A fitted model's guesses for real and hypothetical materials (not simulated directly):

Na2VHfO4 [Ama2] | ML-r2SCAN | mean κ_lat at room temperature with no phonon–isotope scattering (r2SCAN phonon BTE): 6.8 W/(m K)
Mg2GaAlO5 [Ima2] | ML-r2SCAN | mean κ_lat at room temperature with no phonon–isotope scattering (r2SCAN phonon BTE): 14.3 W/(m K)
LaB4S3F9 [P-1], at 300 K | ML-r2SCAN | lattice thermal conductivity without isotope scattering: 1.21 W/(m K)
CaFeGe2O6 [P21/c], temperature: 300 | ML-r2SCAN | mean κ_lat at room temperature with no phonon–isotope scattering (r2SCAN phonon BTE): 4.0 W/(m K)
SrAsP [P21/c], at 300 K | ML-r2SCAN | lattice thermal conductivity without isotope scattering: 2.71 W/(m K)
Rb2PtF6 [Fm-3m], at 300 K | ML-r2SCAN+rVV10 | lattice thermal conductivity without isotope scattering: 1.09 W/(m K)
CaTe2O5 [Pbcn], at 300 K | ML-r2SCAN | lattice thermal conductivity without isotope scattering: 1.25 W/(m K)
ordered Mg0.2Zn0.8Se [P3m1] | ML-r2SCAN+rVV10 | mean κ_lat at room temperature with no phonon–isotope scattering (r2SCAN phonon BTE): 12.8 W/(m K)